ML-r²SCAN+rVV10 gives gallium-germanium-tellurium glass (19 at.% Ga, 20 at.% Ge and 61 at.% Te) (remark: a learned potential made the glass) a mean bond distance of 2.672 Å.